Surrogate-model predictions

Fm-3m ThGe (100) on a R-3m NiBr2 (0001) substrate by ML-predicted r2SCAN+rVV10 (remark: this method failed a lab check: work of separation) → work of separation 0.43 J/m^2
P6/mmm YSi2 (10-10) on a P-4m2 InGaP2 (100) [zincblende (110)] substrate by ML-predicted r2SCAN+rVV10 (remark: this method failed a lab check: work of separation) → work of separation 1.02 J/m^2
Sr (001)/RuSi (110) interface by ML-predicted r2SCAN+rVV10 (remark: this method has passed no lab check, and failed one on pairs that react) → work of separation 1.77 J/m^2
Fm-3m Au(110) on R-3m RbHoS2(0001) by ML-predicted r2SCAN+rVV10 (remark: this method failed a lab check: work of separation) → work of separation 0.4 J/m^2
Mg (0001)/NaTaO3 (120) interface by ML-predicted r2SCAN+rVV10 (remark: this method failed a lab check: a work of adhesion's change between two substrates) → work of separation 0.9 J/m^2
Fm-3m HfC (100) on a C2/m BiS2 (110) substrate by ML-predicted r2SCAN+rVV10 (remark: this method failed a lab check: work of separation) → work of separation 0.91 J/m^2
Fm-3m ZrB12(110) on Im-3m K(110) by ML-predicted r2SCAN+rVV10 → work of separation 1.43 J/m^2
Fm-3m Co(110) on Fddd Sc2Te3(001) by ML-predicted r2SCAN+rVV10 (remark: this method failed a lab check: work of separation) → work of separation 1.51 J/m^2